# Values estimated by a neural network for possibly hypothetical materials

ML-r2SCAN with HSE06 band edges run on La2ScAlO6 [P2_1/c, #14], scandium-on-lanthanum antisite (remark: further charges may be stable) finished: E(0/-1) - E_VBM = 5.4 eV
ML-r2SCAN run on SiO2 [Pbcn], (102) surface, from the bulk band edges finished: ionisation energy = 8.7 eV
ML-r2SCAN+rVV10 run on amorphous Ag24Te59Se17 (remark: a learned potential made the glass) finished: Young's modulus of elasticity = 29 GPa
ML-r2SCAN run on ordered Ba0.5Sr0.5TiSi3O9 [I4_1md, #109] finished: enthalpy of formation = -3.2 eV/atom
ML-r2SCAN+U and HSE06 run on Mg2CoF6 [Pc, #7] finished: ε_s = 5.7
ML-r2SCAN run on RbBa2AcF8 [I-4m2, #119] finished: effective mass of electrons = 0.5 m_0
ML-r2SCAN+rVV10 run on ordered Mg2Hg0.5Zn0.5AuSb8 [I222, #23] finished: incompressibility = 45 GPa
ML-r2SCAN run on amorphous Ni51P32Mo17 (remark: a learned potential made the glass) finished: ΔE_f = -0.4 eV/atom